Machine-learning estimates for real and hypothetical materials (not calculations):

amorphous Hf77Zr12Ge11 oxide by ML-r2SCAN with HSE06's shift (remark: a learned potential made the glass; this method failed a lab check) → predicted Tauc bandgap E$_{g}$ 5.31 eV
K solute in Ag at 700 K by ML-r²SCAN → intergranular segregation free energy -0.80 eV
melt-quenched amorphous S-Te-Sb (30 at.% Te and 14 at.% Sb, balance S) by ML-HSE (remark: a learned potential made the glass) → predicted band gap (tail states excluded) 1.63 eV
amorphous Si75La25 oxynitride with 35% N by ML-r²SCAN (remark: a learned potential made the glass) → predicted bandgap energy with band tails included 3.31 eV
intermetallic MnPd$_{6}$Bi [P4/mmm, no. 123] by ML-HSE → predicted electronic band gap 0.00 eV
cobalt zinc phosphide (Co$_{7}$ZnP$_{2}$) [I4/mmm, no. 139] by ML-GGA-PBEsol → electron-phonon resistivity at 300 K 31.9 micro-ohm cm
CaTiO3 [Pm-3m], (111) surface by ML-r2SCAN+rVV10 → surface energy σ 1.50 J m-2
Hf$_{6}$Ti$_{2}$W$_{9}$S$_{17}$O$_{16}$ [Pmm2, no. 25], $\mathrm{Hf_{i}}$ center by ML-DD-RSH-CAM (remark: further charges may be stable) → ε(0/−) − E$_{v}$ 1.79 eV
V3Tc on amorphous SiO2 by ML-r²SCAN (remark: a learned potential made the glass; this method failed a lab check) → gate electrode EWF 3.99 eV
MgNi35 [P-6m2] by ML-r²SCAN → incompressibility 206 GPa
Ti8Mn6GaNi [Pmmm] by ML-r²SCAN → predicted electronic band gap 0.00 eV
NiGa2Cl8 [C2/c], (40-1) surface by an ML model of the study of adsorption in HSE06+D4 (starting from r2SCAN's structures) → CO adsorption energy (HSE06+D4) -0.33 eV